Approximate values: calculated results with some random noise added.

When P substituting for Ge or Si at the Si0.5Ge0.5/Si(111) heterointerface (at a coverage of 1.95 × 10¹⁴ atoms cm⁻²) (remark: the alloy is an ordered stand-in) is treated with approximate HSE06, the energy relative to the main interface site (in place of Si, in the interior of Si) is about 0.00 eV.
This section concerns an interstitial chlorine atom at the interface of Al0.5Ga0.5As grown on (001)-oriented GaAs (at a coverage of 1.56 × 10¹⁴ atoms cm⁻²), whose energy relative to the main interface site (as an interstitial, in the interior of GaAs) in approximate HSE06 is about 0.33 eV.
What does approximate r²SCAN give for the energy relative to the main interface site (in place of Ga, in the fourth atomic layer of GaSb) of Sc in place of Ga at the interface of InAs on GaSb(001) (1.33×10¹⁴ per cm²)? about 0.1 eV.
With exchange and correlation described by approximate HSE06, the energy relative to the main interface site (in place of Ga, in the interior of GaN) for substitutional Zn on the Ga or In site at the In0.25Ga0.75N/GaN(0001) heterointerface (at a coverage of 2.85 × 10¹⁴ atoms cm⁻²) is about 0.17 eV.
Going by approximate HSE06, the energy relative to the main interface site (in place of In, in the first atomic layer of InP) for substitutional Sn on the Al or In site at the In0.5Al0.5As/InP(001) heterointerface (at a coverage of 1.43 × 10¹⁴ atoms cm⁻²) should be about 0.1 eV.
The approximate r²SCAN value of the energy relative to the main interface site (in place of Si, in the fifth atomic layer of Si) for substitutional B on Ge or Si sites at the Ge/Si(110) interface (at a coverage of 1.59 × 10¹⁴ atoms cm⁻²) is 0.30 eV.
The approximate HSE06 energy relative to the main interface site (as an interstitial, in the interior of AlN) for an interstitial hydrogen atom at the interface of AlN grown on (0001)-oriented GaN (at a coverage of 2.85 × 10¹⁴ atoms cm⁻²) is about 0.02 eV.
